amorphous silicon-sulfur (50 at.% Si and 50 at.% S) was studied in ML-HSE06 (remark: a learned potential made the glass), where its predicted band gap excluding tail states equals 2.67 eV. Within ML-r2SCAN+U+rVV10, K2TlCrCl6 (P2_1/c) is found to have an effective mass of holes of 1.89 mₑ. Within ML-r2SCAN with HSE06 band edges, a native Co interstitial in CoMnO4 (C2/m) (remark: further charges may be stable) is found to have an ε(+/0) − Ev of 2.15 eV. Within ML-r2SCAN, ordered Sc0.25Al0.75N (11-20) (P6_3mc) (from the bulk band edges) is found to have an ionization energy of 5.36 eV. Within ML-r2SCAN+rVV10, HgCa4Se5 (R-3m) is found to have a shear modulus of 27.7 GPa. Within ML-r2SCAN, CsK2PdF5 (P4/mbm) is found to have a low-frequency dielectric constant of 6.8. Within ML-r2SCAN, La2Ir3Ga3 (111) (Pmmm) is found to have a vacuum work function of 3.31 eV. Within ML-r2SCAN, Np4Sn3Pd3S12 (R-3m) is found to have a shear modulus of 24.1 GPa. Within an ML model of the study of a defect (r2SCAN+rVV10, against HSE06's band edges), a substitutional Be impurity at the Al site in TlAlS2 (C2/c) (remark: further charges may be stable) is found to have an E_form (mid-gap Fermi level, growth conditions favoring the defect) of 0.05 eV. a-Si-Ca-O-N (cation ratio Si:Ca = 79:21, N/(N+O) = 0.18) was studied in ML-r2SCAN+rVV10 (remark: a learned potential made the glass), where its formation energy per atom equals -2.68 eV per atom. Pa3AgMg4 (I422) was studied in ML-r2SCAN, where its heat of formation equals 0.06 eV per atom. a-Nb–Sb–Te (37 at.% Nb, 30 at.% Sb and 33 at.% Te) was studied in ML-r2SCAN (remark: a learned potential made the glass), where its static relative permittivity εr equals 23.3. Within ML-r2SCAN and r2SCAN+rVV10, vanadia (Pnma) is found to have a high-frequency dielectric constant of 4.80. Within ML-HSE06, La9Gd4Ga9Ir6O42 (P2_1) is found to have a predicted bandgap of 3.22 eV. Within ML-r2SCAN+rVV10, a neutral P vacancy in TlScP2Se6 (P-31c) (P-rich) is found to have a defect formation energy of 2.42 eV. the ML SnO/Au(110) interface was studied in ML-r2SCAN+rVV10, where its unrelaxed W_sep equals 1.25 J/m². Na2YAcS4 (P2/m) was studied in ML-HSE06, where its high-frequency dielectric constant equals 4.51. Ir4Sn (P3_1) was studied in ML-r2SCAN, where its predicted bandgap equals 0.00 eV. the ML GaSe/PtTe2 interface was studied in ML-r2SCAN+rVV10 with HSE06 band edges (remark: this method failed a lab check), where its n-SBH equals 0.98 eV. Within ML-HSE06, Zn on Cu's site in Cu2O (Pn-3m) (remark: further charges may be stable) is found to have an ε(0/-) − Ev of 1.89 eV. Within ML-r2SCAN, quasi-harmonic to first order, MoNi4Cu2 (Cmmm) is found to have an average linear CTE at 300 K (r2SCAN) of 11.6 ppm/°C. Within ML-r2SCAN+U and HSE06, SrCo2(AsO4)2 (P1) is found to have a high-frequency dielectric constant of 3.18. A substitutional Cl impurity at the O site in zirconium orthosilicate (I4_1/a) was studied in ML-HSE06 (remark: further charges may be stable), where its ε(+/0) − Ev equals 5.10 eV. Within ML-r2SCAN, LaRh2In9 (P6/mmm) is found to have an unscreened plasma frequency of 3.29 eV. amorphous S53Si29Zr18 oxide was studied in ML-r2SCAN+rVV10 (remark: a learned potential made the glass), where its formation energy per atom equals -2.45 eV per atom. Within ML-r2SCAN+rVV10, a TiSi2(001) [Cmcm]/NiAl(110) junction (remark: this method failed a lab check) is found to have a W_sep of 2.78 J/m². Within an ML model of the study of a defect (r2SCAN+rVV10, against HSE06's band edges), a substitutional N impurity at the O site in niobia (Pnma) (remark: further charges may be stable) is found to have an E_form (mid-gap Fermi level, growth conditions favoring the defect) of 2.61 eV. Within ML-r2SCAN on a learned potential's paths, Ni vacancy migration in Ni2Ge3O8 (C2/m) (ion charge: -1, path: the easiest) is found to have a migration energy of 1.12 eV. Within ML-r2SCAN, Ga9Co11Ir15 (I4/mcm) is found to have a shear modulus of 94 GPa. Mo3Fe (P4/mmm) was studied in ML-r2SCAN, where its unscreened plasma frequency equals 5.24 eV. Cu and Pd on each other's sites in PdCu3Sb2 (P4mm) (charge: 0) was studied in ML-r2SCAN, where its formation energy of a close antisite pair equals 0.19 eV. Within ML-r2SCAN, BaNi5Sn2 (Immm) is found to have an unscreened plasma frequency of 3.28 eV.